Calculated results with some random noise added

polar orthorhombic HfO2, F at a site normally held by O with one C atom in place of a host O atom as its nearest neighbour by approximate HSE06 (remark: the host may rearrange around C_O–F_O(+5); C_O–F_O(+5) may not be converged; the host may rearrange around C_O(+4)) → defect-pair binding energy for C_O(+4) + F_O(+1) → C_O–F_O(+5) -0.77 eV